Approximate values: calculated results with some random noise added.

The approximate r²SCAN+rVV10 with HSE06 band edges prediction for the band offset CBM(film) − CBM(substrate) of I41/amd TiO2(112) on P4/nmm BiOF(001) is about -0.6 eV.
The band offset CBM(film) − CBM(substrate) obtained with approximate r²SCAN+rVV10 with HSE06 band edges for I4/mmm Rb2HgO2(001) on P-3m1 La2O3(0001) is 0.55 eV.
Q: What is the approximate r²SCAN+rVV10 with HSE06 band edges band offset CBM(film) − CBM(substrate) for a Hf$_2$N$_2$S (01$\bar{1}$1) [P$\bar{3}$m1]/ZrS$_3$ (001) [P2$_1$/m] heterostructure? A: about 1.4 eV.
We report the approximate r²SCAN+rVV10 with HSE06 band edges band offset CBM(film) − CBM(substrate) for P-3m1 MgAl2C2(0001) on I4/mmm RbAgO(100) as about 1.8 eV.
The value we adopt for the approximate r²SCAN+rVV10 with HSE06 band edges band offset CBM(film) − CBM(substrate) of a Cs$_2$O (0001) [R$\bar{3}$m]/ThCu$_2$P$_2$ (0001) [P$\bar{3}$m1] heterostructure is 1.56 eV.
The approximate r²SCAN+rVV10 with HSE06 band edges prediction for the band offset CBM(film) − CBM(substrate) of R-3c IrF3(10-11) on Fm-3m SrSe(100) is 0.05 eV.
The approximate r²SCAN+rVV10 with HSE06 band edges band offset CBM(film) − CBM(substrate) for Cmcm BaCu4S3(011) on R-3m RbLuS2(10-14) is -1.76 eV.
Question: For a HfO$_2$ (110) [Fm$\bar{3}$m]/BN (110) [F$\bar{4}$3m] heterostructure, what is the band offset CBM(film) − CBM(substrate) in approximate r²SCAN+rVV10 with HSE06 band edges? Answer: about -2.0 eV.
Property: band offset CBM(film) − CBM(substrate); system: a GeAsSe (001) [Pnna]/SrCO$_3$ (101) [Pnma] heterostructure; approximate r²SCAN+rVV10 with HSE06 band edges value: -3.25 eV.
The approximate r²SCAN+rVV10 with HSE06 band edges result for the band offset CBM(film) − CBM(substrate) of a CrN (100) [Fm$\bar{3}$m]/CdS (100) [F$\bar{4}$3m] heterostructure is 0.6 eV.
The entry for a CdCN$_2$ (01$\bar{1}$2) [R$\bar{3}$m]/SnO (001) [P4/nmm] heterostructure records the approximate r²SCAN+rVV10 with HSE06 band edges band offset CBM(film) − CBM(substrate) as about 2.73 eV.
Going by approximate r²SCAN+rVV10 with HSE06 band edges, the band offset CBM(film) − CBM(substrate) for a SiSe$_2$ (100) [Ibam]/Bi$_2$Te$_3$ (0001) [R$\bar{3}$m] heterostructure should be 1.4 eV.
